Estimated by a model fitted to DFT

{"formula": "ferroelectric orthorhombic HfO₂", "case": "vacancy-nitrogen pair (V(O)–N(O))", "xc": "ML-predicted HSE06", "binding energy (positive if they attract) (N_O(+1) + v_O(+2) → N_O–v_O(+3)) [eV]": 0.34}